Rough figures, taken from calculations and perturbed at random.

Next is substitutional Ga on Si site 1 (2 Ti and 4 Si neighbors) in the film of the amorphous Ti0.50Si0.50/Si contact (sample 6), where approximate HSE06 + spin-orbit coupling puts the ΔΦBn at about -0.1 eV.
Entry for a native O interstitial paired with a S-for-O substitution in monoclinic HfO2 (P21/c, No. 14) (remark: S_O–O_i(+2) has rearranged away from the named sites): approximate r²SCAN metastable E(2+/+) - E_VBM = 2.24 eV.
Using approximate r2SCAN+rVV10 with HSE06 band edges, we find that the conduction band offset of the top layer with respect to the bottom layer for ZrSSe on WTeS is about -0.51 eV.
This section concerns Tl in place of Ge or Si at the interface of Ge on Si(110) (1.59×10¹⁴ per cm²), whose energy change on moving the impurity from the main interface site to a substitutional site in the germanium interior in approximate r²SCAN is 0.0 eV.
Applied to PdS2 monolayer supported on 1T-TaSe2, approximate r2SCAN+rVV10 gives the work per unit area to rigidly separate the interface as 0.2 J/m^2.
Note that the approximate r²SCAN segregation energy from bulk GaAs for Se_As or Se_P at the In0.5Ga0.5P/GaAs(001) interface (1.56×10¹⁴/cm²) is -0.20 eV.
The short answer is that the approximate r2SCAN (VASP, relaxed) bulk-to-site segregation energy for substitutional B on Si site 8 (7 Ti and 3 Si neighbors) in the film of the amorphous Ti0.50Si0.50/Si contact (sample 17) is about -1.03 eV.
The predicted upper limit of the migration energy for three-dimensional diffusion for Si diffusing interstitially in orthorhombic YF3 (net charge 0), using approximate r²SCAN, is about 1.0 eV.
Q: What is the approximate r²SCAN segregation energy from bulk Si0.5Ge0.5 for Ga substituting for Ge or Si at the Si0.5Ge0.5/Si(111) heterointerface (1.95×10¹⁴/cm²) (remark: the alloy is an ordered stand-in)? A: about 0.02 eV.
